Estimates for ideal, clean interfaces

With surrogate r²SCAN+rVV10, we obtain for a film of Zr3AlN(001) (Cmcm) on AgLaOS(001) (P4/nmm) (remark: this method failed a lab check: work of separation) an interfacial work of separation of 2.41 J/m². With surrogate r²SCAN+rVV10, we obtain for a film of Sr3SiO(010) (Pnma) on gadolinium titanate (100) (Fd-3m) an interfacial work of separation of 1.97 J/m². Calculations on cerium(001) deposited on FeB-type titanium monoboride (101) with surrogate r²SCAN+rVV10 (remark: this method has passed no lab check, and failed one on pairs that react) yield an interfacial work of separation of 3.35 J/m². With surrogate r²SCAN+rVV10, we obtain for a film of tin niobate (100) (C2/c) on calcium orthovanadate (100) (C2/m) an interfacial work of separation of 0.36 J/m². With surrogate r²SCAN+rVV10, we obtain for a film of germanium telluride (11-20) (R3m) on tin dioxide (101) (P42/mnm) an interfacial work of separation of 0.79 J/m². Calculations on Cmcm TaB(111) on R-3m AgScO2(01-12) with surrogate r²SCAN+rVV10 (remark: this method failed a lab check: work of separation) yield an interfacial work of separation of 2.05 J/m². Calculations on a film of LiGa(111) (Fd-3m) on LaGa2(0001) (P6/mmm) with surrogate r²SCAN+rVV10 yield an interfacial work of separation of 1.99 J/m². With surrogate r²SCAN+rVV10, we obtain for a film of gadolinium indate (10-10) (P63cm) on calcium sulfide (100) (Fm-3m) an interfacial work of separation of 0.77 J/m². Calculations on P21/c As2S3(010) on Fm-3m PbS(110) with surrogate r²SCAN+rVV10 yield an interfacial work of separation of 0.39 J/m². Calculations on a film of TmIn3(100) (Pm-3m) on zirconium carbide (100) (Fm-3m) with surrogate r²SCAN+rVV10 yield an interfacial work of separation of 2.39 J/m². Calculations on a film of gold(111) (Fm-3m) on nickel bromide (0001) (R-3m) with surrogate r²SCAN+rVV10 (remark: this method failed a lab check: work of separation) yield an interfacial work of separation of 0.46 J/m². Calculations on copper(001) deposited on rock salt-type lithium chloride (001) with surrogate r²SCAN+rVV10 (remark: this method failed a lab check: a work of adhesion's change between two substrates) yield an interfacial work of separation of 0.41 J/m². With surrogate r²SCAN+rVV10, we obtain for a film of tin(101) (I41/amd) on iron platinum (101) (P4/mmm) an interfacial work of separation of 2.62 J/m². With surrogate r²SCAN+rVV10, we obtain for P213 CoSi(110) on C2/m Ga4GeO8(001) (remark: this method failed a lab check: work of separation) an interfacial work of separation of 1.9 J/m². With surrogate r²SCAN+rVV10, we obtain for Pm-3m NbO(100) on Pnnm In4Se3(010) (remark: this method failed a lab check: work of separation) an interfacial work of separation of 1.08 J/m². Calculations on a film of NbAu2(10-11) (P6/mmm) on lanthanum niobate (110) (C2/c) with surrogate r²SCAN+rVV10 (remark: this method failed a lab check: work of separation) yield an interfacial work of separation of 1.17 J/m². With surrogate r²SCAN+rVV10, we obtain for R-3m BaSiF6(11-20) on R-3m TlBiS2(0001) an interfacial work of separation of 0.22 J/m². Calculations on a film of pentaniobium trisilicide (100) (I4/mcm) on copper monotelluride (001) (Pmmn) with surrogate r²SCAN+rVV10 yield an interfacial work of separation of 1.86 J/m². Calculations on a film of iridium monosilicide (011) (Pnma) on Pd2B(110) (Pnnm) with surrogate r²SCAN+rVV10 yield an interfacial work of separation of 2.55 J/m². Calculations on a film of Hf3Te2(001) (I4/mmm) on hafnium(0001) (P63/mmc) with surrogate r²SCAN+rVV10 yield an interfacial work of separation of 1.69 J/m². With surrogate r²SCAN+rVV10, we obtain for Fm-3m Li2Se(111) on F-43m InP(111)A an interfacial work of separation of 0.7 J/m². Calculations on P4/nmm Ta2Se(001) on Pm-3m SrMg(110) with surrogate r²SCAN+rVV10 yield an interfacial work of separation of 1.02 J/m². Calculations on a film of ditantalum boride (101) (I4/mcm) on iron palladium (101) (P4/mmm) with surrogate r²SCAN+rVV10 yield an interfacial work of separation of 4.14 J/m². With surrogate r²SCAN+rVV10, we obtain for a film of SrSn(010) (Cmcm) on SrPd5(11-21) (P6/mmm) an interfacial work of separation of 2.18 J/m². With surrogate r²SCAN+rVV10, we obtain for a film of Na3OCl(100) (Pm-3m) on germanium(100) (Fd-3m) an interfacial work of separation of 1.39 J/m². With surrogate r²SCAN+rVV10, we obtain for Fm-3m Ca(100) on Fddd RuGa2(001) (remark: this method failed a lab check: work of separation) an interfacial work of separation of 2.12 J/m². Calculations on a film of Ru5Si3(110) (Pbam) on AlInP2(100) (P-4m2) [zincblende (110)] with surrogate r²SCAN+rVV10 (remark: this method failed a lab check: work of separation) yield an interfacial work of separation of 3.1 J/m². Calculations on Pm-3n W(110) on Pnma Co2Si(100) with surrogate r²SCAN+rVV10 yield an interfacial work of separation of 5.82 J/m². With surrogate r²SCAN+rVV10, we obtain for a film of ScPd3(110) (Pm-3m) on titanium aluminide (110) (P4/mmm) an interfacial work of separation of 3.79 J/m². Calculations on a film of Zr2InN(0001) (P63/mmc) on silver(110) (Fm-3m) with surrogate r²SCAN+rVV10 yield an interfacial work of separation of 2.96 J/m². Calculations on a film of lanthanum rhodate (100) (Pnma) on Ga2AsP(112) (P-4m2) [zincblende (110)] with surrogate r²SCAN+rVV10 yield an interfacial work of separation of 1.93 J/m². Calculations on a film of niobium digermanide (10-10) (P6222) on PdGa(100) (P213) with surrogate r²SCAN+rVV10 yield an interfacial work of separation of 2.5 J/m².